Machine-learning estimates, not calculations

1. diamond cubic silicon, complex formed by a substitutional P impurity and a substitutional Li impurity: estimated DFT-HSE06 binding energy (positive if they attract) (Li_Si(0) + P_Si(+1) → Li_Si–P_Si(+1)) 0.88 eV
2. hafnium oxide (HfO₂) in Pca2₁, complex formed by K in an interstitial position and Mg at the Hf position: ML-DFT-HSE06 binding energy (positive if they attract) (Fermi level at the conduction band's bottom) 0.3 eV
3. IGZO (InGaZnO₄) in P2/m, complex formed by Sn at the Ga position and Li at the Ga position, ordered mixed crystal: ML-DFT-HSE06 binding energy (positive if they attract) (Fermi level at the valence band's top) -0.06 eV
4. 4H-silicon carbide in P6₃mc, complex formed by S at the Si position and In at the Si position: ML-DFT-HSE06 binding energy (positive if they attract) (In_Si(-1) + S_Si(+2) → In_Si–S_Si(+1)) 1.06 eV
5. alpha-quartz silica, complex formed by Cu in an interstitial position and As at the Si position: ML-DFT-HSE06 binding energy (positive if they attract) (As_Si(0) + Cu_i(+1) → As_Si–Cu_i(+1)) 0.97 eV
6. α-germanium, Na-vacancy complex: surrogate DFT-HSE06 binding energy (positive if they attract) (Na_Ge(-1) + v_Ge(-1) → Na_Ge–v_Ge(-2)) 2.44 eV
7. ordered Hf₀.₅Zr₀.₅O₂ in Pc, complex formed by N at the O position and Fe at the Hf position, ordered mixed crystal: surrogate DFT-HSE06 binding energy (positive if they attract) (Fe_Hf(-1) + N_O(+1) → Fe_Hf–N_O(0)) 0.84 eV
8. m-zirconia, complex formed by As at the Zr position and Ag at the Zr position: ML-predicted DFT-HSE06 binding energy (positive if they attract) (Ag_Zr(-1) + As_Zr(+1) → Ag_Zr–As_Zr(0)) 0.81 eV
9. wurtzite AlN in P63mc, K on Al's site next to a vacancy of Al: ML-DFT-HSE06 binding energy (positive if they attract) (K_Al(0) + v_Al(0) → K_Al–v_Al(0)) 2.94 eV
10. cubic diamond (carbon), complex formed by Cu in an interstitial position and Cl in an interstitial position: ML-estimated DFT-HSE06 binding energy (positive if they attract) (Cl_i(0) + Cu_i(0) → Cl_i–Cu_i(0)) 2.4 eV
11. β-gallium oxide in C2/m, complex formed by Y at the Ga position and P at the Ga position: ML-estimated DFT-HSE06 binding energy (positive if they attract) (P_Ga(0) + Y_Ga(0) → P_Ga–Y_Ga(0)) 0.36 eV
12. wurtzite gallium nitride, complex formed by F in an interstitial position and Cu in an interstitial position: ML-estimated DFT-HSE06 binding energy (positive if they attract) (Fermi level at the conduction band's bottom) 0.83 eV